Calculated results with some random noise added

bixbyite In2O3, C on the O sublattice and substitutional Mg on the In site side by side / approximate HSE06 (remark: C_O–Mg_In(+3) has rearranged away from the named sites; at or just beyond a band edge in HSE06) / transition level below conduction band (+3/0) -0.31 eV
zinc-blende InP, Ga on P's site / approximate HSE06 (remark: Ga_P(+1) can rearrange into a lower defect) / depth of the +4/+1 level below the CBM 1.07 eV
rutile TiO2 (P42/mnm), complex of a single Mg atom replacing Ti and F substituting for O at nearest-neighbour separation / approximate HSE06 (remark: sensitive to the host's soft mode; the host may rearrange around F_O–Mg_Ti(+1)) / +1/-1 thermodynamic level below the CBM 2.9 eV
4H-SiC, first-neighbour pair formed by the N_C substitutional defect and one Cl atom in place of a host C atom / approximate HSE06 / CBM-referenced depth of ε(+2/+1) 0.77 eV
bixbyite Y2O3, Ge_Y substitution next to an oxygen interstitial / approximate HSE06 (remark: the host may rearrange around Ge_Y–O_i(+3)) / energy of the +3/+2 transition below the conduction band bottom 4.65 eV
β-Ga2O3, Hf on the Ga site paired with interstitial O / approximate HSE06 / distance of the +2/+1 level below the conduction band 3.72 eV
beta-Si3N4, substitutional C on the N site immediately neighbouring the C_Si substitutional defect / approximate HSE06 / +1/0 thermodynamic level below the CBM 5.13 eV
α-quartz SiO2, C_O-Cu_i pair / approximate HSE06 (remark: the host may rearrange around C_O–Cu_i(-3); C_O–Cu_i(-3) may not be converged) / E_C − ε(-1/-3) 0.31 eV
wurtzite AlN, Ti replacing an Al atom / approximate HSE06 / 0/-1 level below the conduction band minimum 0.75 eV
sinoite (Si2N2O), O_N substitution next to a vacant N site / approximate HSE06 (remark: O_N–v_N(+4) can rearrange into a lower defect; O_N–v_N(+4) may not be converged; at or just beyond a band edge in HSE06) / transition level below conduction band (+4/+2) 6.4 eV
zinc-blende GaAs, substitutional Te on the As site immediately neighbouring a vacant Ga site / approximate HSE06 / E_C − ε(0/-1) 1.36 eV
α-Al2O3, O vacancy in the first coordination shell of Mg substituting for Al / approximate HSE06 (remark: at or just beyond a band edge in HSE06) / charge transition level (-1/-3) below the conduction band minimum -0.29 eV